formula	space group	system	theory	DFT-RPBE CO adsorption energy [eV]
cubic Be₄HoSc	F4̄3m	(1 0 0) surface	ML-RPBE	-2.5